Approximate values: calculated results with some random noise added.

Turning to an orthorhombic Cu<sub>2</sub>SnTe<sub>3</sub>(010)/orthorhombic GeS(100) Schottky contact (remark: this method failed a lab check: a barrier's change between two metals on one substrate), the approximate r2SCAN+rVV10 with HSE06 band edges Schottky barrier to the valence band amounts to about 0.79 eV.
At the approximate r2SCAN with HSE06 band edges level, the Schottky barrier to the valence band for YSi on c-BN(110) (remark: this method failed its lab check) is 2.81 eV.
Approximate r2SCAN with hybrid band edges predicts the hole tunneling barrier for a film of amorphous Zr<sub>0.7</sub>Y<sub>0.3</sub>O<sub>1.85</sub> on GaN (remark: a learned potential made the glass) to be about 0.4 eV.
For TaIr3 on Si(110) (remark: this method failed its lab check), approximate r2SCAN with HSE06 band edges gives the Schottky barrier to the valence band as about 0.9 eV.
With the approximate r2SCAN with HSE06 band edges functional, the Schottky barrier to the valence band for V3Si on Si(001), with segregated Se (remark: this method failed its lab check) works out to 0.64 eV.
For a hexagonal Tc(0001)/orthorhombic YFeO<sub>3</sub>(110) Schottky contact (remark: this method failed a lab check: a barrier's change between two metals on one substrate), we find the approximate r2SCAN+rVV10 with HSE06 band edges Schottky barrier to the valence band to be 2.5 eV.
For Cmce CoGe2(201) on R-3c LaAlO3(10-14) (remark: this method failed a lab check: a barrier's change between two metals on one substrate), the Schottky barrier to the valence band expected from approximate r2SCAN+rVV10 with HSE06 band edges is about 2.99 eV.
Applied to the PdSn<sub>3</sub>/GaSb(001) metal-semiconductor junction (remark: this method failed its lab check), approximate r2SCAN with HSE06 band edges gives the Schottky barrier to the valence band as about 0.34 eV.
For the hole tunneling barrier for amorphous Ti0.6Si0.4O2 on SiGe (remark: a learned potential made the glass; this method failed its lab check), the approximate r2SCAN with hybrid band edges value is 4.2 eV.
Evaluating the Schottky barrier to the valence band for I41md NbP(101) on I4/mcm TlSe(110) (remark: this method failed a lab check: a barrier's change between two metals on one substrate) with approximate r2SCAN+rVV10 with HSE06 band edges gives 0.4 eV.
Note that the approximate r2SCAN with HSE06 band edges Schottky barrier to the valence band for the ZrIr<sub>2</sub>/InGaP<sub>2</sub>(110) metal-semiconductor junction (remark: this method failed its lab check) is 1.0 eV.
As for a monoclinic TaSb<sub>2</sub>(20-1)/cubic PbSe(110) Schottky contact (remark: this method failed a lab check: a barrier's change between two metals on one substrate), the Schottky barrier to the valence band with approximate r2SCAN+rVV10 with HSE06 band edges comes out at about 0.71 eV.
The Schottky barrier to the valence band for a NaCl-type GdSb(100)/B3 AlSb(100) Schottky contact (remark: this method failed a lab check: a barrier's change between two metals on one substrate; 4f levels left out), according to approximate r2SCAN+rVV10 with HSE06 band edges, is about -0.51 eV.
